Estimates, from a fitted model

For each compound: ML-estimated formation enthalpy per atom [eV per atom]; ML-estimated total thermal conductivity [W/(m K)]
BaNb2Cl12, -1.69 0.71
RhGa2, -0.57 22
Tl(AgTe)2, -0.16 4.9
SrIr, -0.20 15
MgH2Na2S, -0.80 2.8
Rb2Ag2P2O7, -2.03 1.0
Ti2H2Cu4O9, -1.72 2.8
Rb7Ru3BrCl18, -1.52 0.67